Values estimated by a neural network for known or invented materials

Compound; Space group; Method; Surface energy [J/m²]
(001)-oriented CuPt4Mg5 surface; P4/mmm; ML-r2SCAN meta-GGA; 1.38